Estimated by a model fitted to DFT

According to ML-r²SCAN+rVV10, Pm3̄m HfRu(110) grown on P3̄m1 calcium iodide (0001) (remark: this method failed a lab check: work of separation) has a W_sep of 0.22 J m-2.

According to ML-r²SCAN+rVV10, Cmcm scandium monosilicide (010) grown on R3̄c gallium borate (101̄1) (remark: this method failed a lab check: work of separation) has a W_sep of 1.67 J m-2.

According to ML-r²SCAN+rVV10, Im3̄m vanadium(100) grown on Pm3̄m BaNbO₃(100) has a W_sep of 4.21 J m-2.

According to ML-r²SCAN+rVV10, P6₃/m Ti₃Se₄(101̄0) grown on Ibam silicon disulfide (100) (remark: this method failed a lab check: work of separation) has a W_sep of 0.57 J m-2.

According to ML-r²SCAN+rVV10, P6/mmm NbAu₂(101̄0) grown on Fm3̄m silver bromide (100) (remark: this method failed a lab check: work of separation) has a W_sep of 2.03 J m-2.

According to ML-r²SCAN+rVV10, I222 Ag₂BaSnSe₄(001) grown on P3₁21 germanium dioxide (101̄1) has a W_sep of 0.92 J m-2.

At the ML-r²SCAN+rVV10 level, Fm3̄m tantalum nitride (100) grown on Pm3̄m Mg₃NF₃(100) (remark: this method failed a lab check: work of separation) shows a W_sep of 1.54 J m-2.

According to ML-r²SCAN+rVV10, Fm3̄m zirconium nitride (100) grown on Pnma dinickel germanide (100) has a W_sep of 2.59 J m-2.

According to ML-r²SCAN+rVV10, Cmcm TaB(010) on P42/mnm CrO2(101) has a W_sep of 4.3 J m-2.

At the ML-r²SCAN+rVV10 level, Pnma Pt₂Ge₃(201) grown on Fd3̄m MgCu₂(100) shows a W_sep of 2.43 J m-2.

At the ML-r²SCAN+rVV10 level, P4/nmm TaMoN(001) grown on Fm3̄m sodium bromide (100) (remark: this method failed a lab check: work of separation) shows a W_sep of 0.61 J m-2.

At the ML-r²SCAN+rVV10 level, Fm-3m AgCl(100) on I-4 Cu2ZnSnS4(100) shows a W_sep of 0.66 J m-2.

According to ML-r²SCAN+rVV10, Fm3̄m thorium(100) grown on Pm3̄n trivanadium silicide (100) has a W_sep of 3.2 J m-2.

According to ML-r²SCAN+rVV10, R3̄m antimony telluride (0001) grown on Pnma germanium monosulfide (001) has a W_sep of 0.23 J m-2.

According to ML-r²SCAN+rVV10, P6₃/mmc tungsten diboride (0001) grown on Fm3̄m hafnium oxide (111) (remark: this method failed a lab check: work of separation) has a W_sep of 1.93 J m-2.

At the ML-r²SCAN+rVV10 level, P6/mmm niobium diboride (0001) grown on Pmc2₁ AlGaN₂(010) [wurtzite (10-10)] (remark: this method failed a lab check: work of separation) shows a W_sep of 3.2 J m-2.

At the ML-r²SCAN+rVV10 level, P4/mbm V₃B₂(100) grown on Fd3̄m iron(II,III) oxide (100) shows a W_sep of 4.28 J m-2.

At the ML-r²SCAN+rVV10 level, P6/mmm NbAu2(11-20) on Fm-3m Ac(111) shows a W_sep of 2.88 J m-2.

According to ML-r²SCAN+rVV10, a niobium(110)/Ta-terminated tungsten carbide-structured tantalum nitride (101̄2) stack (remark: this method has passed no lab check, and failed one on pairs that react) has a W_sep of 4.01 J m-2.

According to ML-r²SCAN+rVV10, Fm-3m TiN(100) on Fm-3m TbTe(100) has a W_sep of 0.93 J m-2.

According to ML-r²SCAN+rVV10, a platinum(001)/tin dioxide (101) stack (remark: this method failed a lab check: a work of adhesion's change between two substrates) has a W_sep of 2.06 J m-2.

According to ML-r²SCAN+rVV10, Cc gallium(III) selenide (010) grown on Fd3̄m carbon(110) has a W_sep of 1.16 J m-2.

According to ML-r²SCAN+rVV10, a lanthanum(001)/corundum-structured gallium oxide (112̄0) stack (remark: this method failed a lab check: a work of adhesion's change between two substrates) has a W_sep of 3.05 J m-2.

At the ML-r²SCAN+rVV10 level, P-6m2 NbN(10-11) on P63/mmc PdTe(10-10) shows a W_sep of 2.56 J m-2.

According to ML-r²SCAN+rVV10, P4/nmm zirconium monosulfide (001) grown on Pnma Ru₂Si(010) has a W_sep of 1.96 J m-2.

According to ML-r²SCAN+rVV10, Fm3̄m gadolinium antimonide (100) grown on P6̄2m tantalum nitride (112̄0) has a W_sep of 1.92 J m-2.

According to ML-r²SCAN+rVV10, Fm3̄m copper(111) grown on Fm3̄m potassium hexachloroplatinate (110) (remark: this method failed a lab check: work of separation) has a W_sep of 0.55 J m-2.

At the ML-r²SCAN+rVV10 level, I4₁/amd tungsten monoboride (001) grown on I4₁/amd thorium silicate (110) (remark: this method failed a lab check: work of separation) shows a W_sep of 1.11 J m-2.

According to ML-r²SCAN+rVV10, P6₃/mcm pentatitanium trisilicide (0001) grown on R3̄m KErTe₂(0001) (remark: this method failed a lab check: work of separation) has a W_sep of 0.86 J m-2.

At the ML-r²SCAN+rVV10 level, Fm3̄m indium monotelluride (110) grown on P4/mbm Mo₃B₂(201) shows a W_sep of 2.08 J m-2.

At the ML-r²SCAN+rVV10 level, Fm-3m PaN(100) on Pm-3n Nb3Sn(100) shows a W_sep of 2.6 J m-2.

At the ML-r²SCAN+rVV10 level, Pnma Pd₃B(001) grown on Pm3̄m TbMg(110) shows a W_sep of 3.41 J m-2.